Crystal; Functional; Remark; Adhesion work (no more than twice the surface energy of the metal) [J m⁻²]
Ca(111) on a VB(111) substrate; ML-r2SCAN+rVV10; this method failed a lab check; 1.13
Pt3Sn(111) on a Hf-terminated HfB2(0001) substrate; ML-r2SCAN+rVV10; this method failed a lab check; 3.39
AgMg(110) on an Al-terminated Ti2AlC(0001) substrate; ML-r2SCAN+rVV10; this method failed a lab check; 2.11
Ga(010) on an OsO2(110) substrate; ML-r2SCAN+rVV10; this method failed a lab check; 2.14
W(110) on a ZnWO4(010) substrate; ML-r2SCAN+rVV10; this method failed a lab check; 1.64
Cu3Au(111) on an InTaO4(−111) substrate; ML-r2SCAN+rVV10; this method failed a lab check; 1.07
Ag(111) on an AlN(10−10) substrate; ML-r2SCAN+rVV10; this method failed a lab check; 1.50
Pb(001) on a Ga-terminated Ti2GaC(0001) substrate; ML-r2SCAN+rVV10; this method failed a lab check; 0.92